Estimates, from a fitted model

# ML-estimated band gap energy [electron volts]; ML-estimated total thermal conductivity [W/(m K)]; ML-estimated energy of formation [eV/atom]; ML-estimated volume per atom [Å³]; ML-estimated Debye temperature θ_D [kelvin]
O7 Te1 Zn4, 3.44 4.10 -1.64 11.23 420
Li2 O3 S1, 6.81 2.47 -2.01 11.40 460
Sn0.95Ge0.05Se, 0.85 1.18 -0.44 26.7 190
tetragonal Cu1 Eu2 O1 S6 Ti2 (No. 113), 0.94 1.05 -1.90 19.14 300
Nb1 Rb1 S5 Sn1, 1.68 0.96 -0.96 26.1 210
In0.1Ga0.9As, 1.26 11.9 -0.39 23.1 330
tetragonal Y0.4Dy0.6VO4 (No. 141), 3.62 7.3 -3.18 13.40 430
Ca2YbTaO6 (I4/m), 3.89 3.19 -3.53 12.85 460
ZnSc1.92Nd0.08S4, 2.09 3.05 -1.85 20.8 360
Ag6 Ba3 O14 Pt1 Sn3, 1.98 1.06 -1.47 15.55 250
Co1 Sb1 Se1, 0.41 6.3 -0.37 18.25 370
Pd0.25Pb0.75Cl2, 2.26 0.58 -1.10 25.8 150
Sn2SbS1.89Se0.11I3, 1.60 0.53 -0.40 32.9 150
K2 Nd2 Se9 Ta2, 1.43 0.82 -1.45 28.4 170
Cd1 Pr1 Rb1 S3, 3.03 1.14 -1.65 28.0 210
Br2 Gd3 Ge1 I3 S3, 2.38 0.63 -1.70 29.8 170